The following values are all machine-learning estimates of the named functional's results, rather than calculations or measurements. Some random noise has been added.

With the surrogate r2SCAN functional, the interfacial segregation energy for an interface between Ti5Si3 and Ge (110) containing a single In atom replacing Ge (remark: an idealized interface) works out to -0.6 eV.
In the surrogate HSE06 description of the complex formed by substitutional Nb and interstitial Zn in Ge, the E$_{bind}$ for neutral defects (positive = bound) is 1.62 eV.
The segregation energy per dopant atom that surrogate r2SCAN assigns to an extra Sc atom between lattice sites at the plane of contact between Ta3Sn and Si (110) (remark: an idealized interface) is -2.15 eV.
The surrogate r²SCAN+rVV10 number for the relaxed separation work (lower of the values for leaving the impurity on the film or on the substrate) of Ir (111) on GaN (10-10) with 5.1e14 atoms/cm² of O between them (remark: this method failed its lab check) is 1.26 J/m².
With surrogate HSE06, the binding energy (positive if they attract) (between neutral defects) for a Se atom occupying an O lattice site adjacent to an O self-interstitial (Se(O)–O(i)) in zircon (ZrSiO4) is 0.6 eV.
The short answer is that the surrogate r2SCAN segregation energy (energy change on moving the dopant from inside the semiconductor to its most stable interface site) for the N_i defect at the interface that Ge (001) forms with Eu (remark: an idealized interface) is -4.1 eV.
The surrogate HSE06 result for the binding energy (positive if they attract) (between neutral defects) of the palladium–phosphorus complex (Pdᵢ–P_As) in zinc-blende AlAs (F4̄3m, cubic) is about 0.5 eV.
Estimated E$_b$ for neutral defects (positive means attraction) for the Co–S complex ($\mathrm{Co_{Zn}}$–$\mathrm{S_{i}}$) in zincblende ZnS (surrogate HSE06): 2.9 eV.
Note on Ni on Ga's site next to Se on As's site in zinc-blende GaAs (F-43m): Eb (neutral defects, isolated defects minus complex) with surrogate HSE06 is 0.4 eV.
In surrogate HSE06, the complex binding energy (neutral defects, energy released on pairing) associated with a Si substitutional on As complexed with a Li substitutional on In (Si_{As}–Li_{In}) in CuAu-type In0.5Ga0.5As (ordered alloy) is about 0.1 eV.
As for the vacancy-La pair (V_{O}–La_{Ti}) in antiferrodistortive strontium titanate, the pair binding energy (neutral pair from neutral constituents, positive = bound) with surrogate HSE06 comes out at 3.47 eV.
Note on a layer of Nb (110) on a substrate of polar orthorhombic hafnia-type HfO2 (210) with B impurities at 6.1e14 cm⁻² sandwiched between them (remark: this method failed a lab check: a work of adhesion's change between two substrates): impurity-modified work of separation with surrogate r²SCAN+rVV10 is 2.0 J/m².
Turning to an interstitial Ru atom at the junction of NbB and Si (001) (remark: an idealized interface), the surrogate r2SCAN best-site segregation energy (interface minus semiconductor interior) amounts to -3.42 eV.
Method: surrogate HSE06; property: trap binding energy (last interstitial only, all species neutral, positive if trapped); structure: a vacancy with one As on neighbouring lattice sites in diamond cubic Si (Fd-3m) with the Ru_i defect attached; value: 4.0 eV.
Note that the surrogate r2SCAN best-site segregation energy for a single N atom replacing Si placed at the Hf5Ga3 (relaxed from COD 1523286)-on-SiGe (001) interface (remark: an idealized interface) is about -5.0 eV.
Surrogate r2SCAN puts the bulk-to-interface segregation energy for B at an interstitial site at the interface of SiGe (001) with an overlayer of a-Hf0.7Al0.3O1.59N0.18 (remark: an idealized interface; a learned potential made the glass) at -1.9 eV.
